Compound, Method, Remark, Mass per unit volume [g/cm^3]
amorphous Zr71B16Ti13, ML-DFT (r2SCAN), a learned potential made the glass, 6.12
a-Hf29As25Te46, ML-r2SCAN+rVV10, a learned potential made the glass, 7.38
a-Si55Ta5Se40, ML-r2SCAN+rVV10, a learned potential made the glass, 3.54
a-In23Ga11Te66, ML-r2SCAN+rVV10, a learned potential made the glass, 5.60
amorphous 56.2Y2O3–23.1HfO2–9.1La2O3–11.6SiO2 (mol%), ML-r2SCAN+rVV10, a learned potential made the glass, 5.76
a-Al0.83Hf0.17O1.253N0.221, ML-r2SCAN+rVV10, a learned potential made the glass, 4.59
amorphous 56HfO2–18SiO2–16TiO2–10ZrO2 (mol%), ML-r2SCAN+rVV10, a learned potential made the glass, 6.91
amorphous Hf75In16Mg9 oxide, ML-r2SCAN+rVV10, a learned potential made the glass, 8.74
amorphous 72.6ZrO2–27.4Sc2O3 (mol%), ML-r2SCAN+rVV10, a learned potential made the glass, 4.88
a-Si0.75Mg0.25O1.361N0.259, ML-r2SCAN+rVV10, a learned potential made the glass, 2.62
amorphous 44SiO2–32ZrO2–24TiO2 (mol%), ML-r2SCAN+rVV10, a learned potential made the glass, 3.57
Nb73Si27 metallic glass, ML-DFT (r2SCAN), a learned potential made the glass, 7.29
a-As49Sb6Te22Se23, ML-r2SCAN+rVV10, a learned potential made the glass, 5.01
amorphous 43.7La2O3–24.4Al2O3–31.9TiO2 (mol%), ML-r2SCAN+rVV10, a learned potential made the glass, 5.14
amorphous As41Sb20In13S26, ML-r2SCAN+rVV10, a learned potential made the glass, 5.00
amorphous Si53Mg29Zn12Ge6 oxide, ML-r2SCAN+rVV10, a learned potential made the glass, 2.98
amorphous In92Al5Sb3 oxide, ML-r2SCAN+rVV10, a learned potential made the glass, 6.73
amorphous B53Y47 oxide, ML-r2SCAN+rVV10, a learned potential made the glass, 3.95
a-Nb47Se53, ML-r2SCAN+rVV10, a learned potential made the glass, 6.13
W66Co18Y12B4 metallic glass, ML-DFT (r2SCAN), a learned potential made the glass, 14.51
a-Zr0.48Hf0.4Ba0.12O1.187N0.462, ML-r2SCAN+rVV10, a learned potential made the glass, 7.10
amorphous 81ZrO2–19TeO2 (mol%), ML-r2SCAN+rVV10, a learned potential made the glass, 5.45
amorphous 81.7HfO2–18.3Al2O3 (mol%), ML-r2SCAN+rVV10, a learned potential made the glass, 7.99
amorphous 82.4TiO2–17.6Ta2O5 (mol%), ML-r2SCAN+rVV10, a learned potential made the glass, 5.34
amorphous Sb59N41 oxynitride with 62% N, ML-r2SCAN+rVV10, a learned potential made the glass, 4.75
Fe51B22W27 metallic glass, ML-DFT (r2SCAN), a learned potential made the glass, 11.57
a-B38Ge22S18Ag22, ML-r2SCAN+rVV10, a learned potential made the glass, 5.45
amorphous 53.7SiO2–32HfO2–14.3La2O3 (mol%), ML-r2SCAN+rVV10, a learned potential made the glass, 5.32
a-Ge3Ag3Se94, ML-r2SCAN+rVV10, a learned potential made the glass, 4.40
amorphous Hf72B15Si13 oxide, ML-r2SCAN+rVV10, a learned potential made the glass, 7.61
amorphous 81.3SiO2–9.9P2O5–8.8ZrO2 (mol%), ML-r2SCAN+rVV10, a learned potential made the glass, 2.46
amorphous 53TiO2–27HfO2–20ZrO2 (mol%), ML-r2SCAN+rVV10, a learned potential made the glass, 5.85